Properties predicted by machine learning (not first-principles results)

ML-r²SCAN run on crystalline PtRe on amorphous Al2O3 (remark: a learned potential made the glass; this method failed a lab check) finished: effective work function = 5.1 eV
ML-r²SCAN run on a-Al2O3 covered by NbMo (remark: a learned potential made the glass; this method failed a lab check) finished: effective work function = 3.9 eV
ML-r²SCAN run on a-Al2O3 covered by crystalline NbPt, with 4.5 interfacial O atoms per nm² (remark: a learned potential made the glass; this method failed a lab check) finished: effective work function = 4.8 eV
ML-r²SCAN run on Ir3Zr on amorphous Al2O3 with 7 O/nm² between them (remark: a learned potential made the glass; this method failed a lab check) finished: effective work function = 5.3 eV